# Surrogate-model predictions for known or invented materials (not first-principles results)

We ran ML-DFT (r2SCAN) on melt-quenched amorphous hafnium aluminum oxynitride (Al/(Hf+Al) = 0.07, N/(N+O) = 0.39) (remark: a learned potential made the glass) and found that its static dielectric constant is 23.1.
We ran ML-DFT (r2SCAN) on Mg2AlTi9N12 in #164 and found that its predicted electronic band gap is 0.00 eV.